Fe2AgN(0001) slab (space group P-3m1, no. 164) by ML-r2SCAN meta-GGA => work function φ 4.21 eV